ML-r2SCAN gives amorphous FeCoBP alloy (atomic ratio Fe:Co:B:P = 68:18:7:7) (remark: a learned potential made the glass) a mass density ρ_m of 7.6 g/cm^3.
ML-r2SCAN gives (Pm,Tl)O_x-inserted amorphous SiO2/HfO2 at a cation dose of 3.6×10¹⁴ cm⁻² (50% Pm, 50% Tl) (remark: a learned potential made the glass; this method failed a lab check; the HfO2 is largely crystalline) a ΔVt of -0.86 V.
ML-HSE06 gives Cr_Ga in Ga2O3 [Pbcn, no. 60] (remark: further charges may be stable) a donor level (0/+) above E_v of 1.5 eV.
ML-r2SCAN predicts that Ti4Pd [P4/nmm] has a formation enthalpy of -0.2 eV atom⁻¹.
ML-r2SCAN predicts that Ag9Cu4Ni4Pd3Si12(01-12) surface [R-3, no. 148] has a r2SCAN-calculated adsorption energy E_ads for NH3 of -0.9 eV.
ML-r2SCAN predicts that a-Si–Zr–Y–O–N (19.8 at.% Si, 15.3 at.% Zr, 2.2 at.% Y, 40.7 at.% O and 21.9 at.% N) (remark: a learned potential made the glass) has a static dielectric constant ε_0 of 14.
ML-r2SCAN gives the (0001) surface of Fe5N8 [P63/mmc] a γ_surf of 0.9 J/m^2.
ML-r2SCAN gives Y4Pt3Ga16 [P4/mmm] a formation enthalpy of -0.7 eV atom⁻¹.
ML-r2SCAN predicts that CMgN2 [R-3m, no. 166] has an α_V/3 at room temperature of 11 ×10⁻⁶ K⁻¹.
ML-r²SCAN+rVV10 with HSE06 band edges predicts that the cubic LaMg3(110)/rhombohedral NaInS2(10-14) interface (remark: this method failed a lab check) has an n-type barrier height of 0.1 eV.
ML-r²SCAN+rVV10 with HSE06 band edges gives the trigonal Ag2F(01-11)/cubic SrS(100) interface (remark: this method failed a lab check) an n-type barrier height of 1.9 eV.
ML-r2SCAN predicts that CdCoCu4Ge2S8 [P-42m, no. 111] has an average lattice thermal conductivity κ_L at room temperature without isotope scattering (Boltzmann transport equation, r2SCAN) of 6 W m⁻¹ K⁻¹.
ML-r2SCAN predicts that Zr15SbO7N17 [P1] has a formation enthalpy of -2.2 eV atom⁻¹.
ML-r²SCAN with HSE06's shift gives a-Si–Lu–Hf–O (20.6 at.% Si, 9.1 at.% Lu, 5.2 at.% Hf and 65.2 at.% O) (remark: a learned potential made the glass; this method failed a lab check) an estimated Tauc gap energy E_T of 6.2 eV.
ML-r²SCAN+rVV10 with HSE06 band edges gives an orthorhombic Ag3PS4(100)/monoclinic Ga2O3(100) stack a VBM of Ag3PS4 relative to Ga2O3 of 2.1 eV.
ML-r2SCAN gives the (010) surface of Y2IrSn4 [Amm2] a vacuum work function of 4.1 eV.
ML-r²SCAN, quasi-harmonic to first order predicts that GePb2Y [Cmcm, no. 63] has a mean linear thermal expansion coefficient at room temperature from r2SCAN of 18 ×10⁻⁶ K⁻¹.
ML-HSE06 gives IrO6Y2(10-10) surface [P321, no. 150] (from the bulk band edges) an E_vac − E_VBM of 7.0 eV.
ML-r²SCAN+rVV10 with HSE06 band edges predicts that the cubic Ag(111)/orthorhombic Bi2Al4O9(001) interface (remark: this method failed a lab check) has an n-type barrier height of 1.5 eV.
ML-r²SCAN+rVV10 gives amorphous Al58B32Ti10 oxide (remark: a learned potential made the glass) a mass density ρ_m of 2.9 g/cm^3.
ML-r²SCAN with HSE06 band edges predicts that Se_S in stannite BeCu2S4Sn (remark: further charges may be stable) has an acceptor level (−/0) above E_v of 1.4 eV.
ML-r2SCAN gives As3ClO18Sn3Sr5 [P6_3/m, no. 176] a formation enthalpy of -2.3 eV atom⁻¹.
ML-r²SCAN+rVV10 with HSE06 band edges predicts that Pd(111) on NaCl(110) (rock salt structure) has an n-type barrier height of 3.1 eV.
ML-r²SCAN+rVV10 with HSE06 band edges gives a rhombohedral CaCN2(01-12)/cubic Gd2O3(110) stack (remark: 4f levels left out) a VBM of CaCN2 relative to Gd2O3 of 1.1 eV.